Estimates, from a fitted model

# ML-estimated total thermal conductivity [W/(m K)]; ML-estimated Young's modulus E [GPa]; ML-estimated bulk modulus [GPa]
Ag3SnAs7, 0.96 72 62
KAg₃S₂, 0.470 37.3 40.9
Cd₂.₃Nb₀.₇Sb₂, 2.47 65 52
Cs₃AgS₂, 0.62 17.1 16.7
Tm₃Ga₅O₁₂, 7.0 233 181
LaIn₂As₃, 1.93 77 65
YbMg₂S₂, 2.73 89 60
NdAgSn, 2.24 97 67